Learned estimates of DFT results for real and hypothetical materials (not simulated directly)

Within ML-HSE06, hexagonal Ba12Ta2ZnNi9O35 in P6322 is found to have an electronic polarisability of 73 Å³ per formula unit.

Within ML-r2SCAN with HSE06 band edges, silicon-site phosphorus in monoclinic Cu2CdSiSeS3 in Cm (in the growth that favours it most) (remark: further charges may be stable) is found to have a formation energy with Fermi level at valence band top (charge -1) of 4.1 eV.

Within ML-r²SCAN, monoclinic Hf5NbN4 in C2/m is found to have a daylight through a 10 nm film of 25 %.

tetragonal IrCuPd2 in P4/mmm was studied in ML-r²SCAN, where its interband ε2 (1.25 eV) equals 50.

Within ML-r2SCAN+rVV10, Ag(001) bonded to quartz-type GeO2(0001) (remark: this method failed a lab check) is found to have a contact angle of 132 degrees.

AuSn4(001) (Ccce) covered by LaSF(001) (P4/nmm) was studied in ML-r2SCAN+rVV10, where its shortest distance across equals 2.7 Å.

Within ML-r²SCAN, monoclinic Ga3PO3 in C2/m is found to have an electron Frohlich coupling of 1.1.

Within ML-r2SCAN+rVV10, ZrSi2(010) (Cmcm) covered by HfH2(112) (I4/mmm), lattice match 4 is found to have a contact potential of -1.7 eV.